Estimated by a model fitted to DFT

a monoclinic TaTe2(20-1)/orthorhombic Ir2Si(001) junction was studied in surrogate r2SCAN+rVV10, where its interface separation energy equals 1.19 J m-2.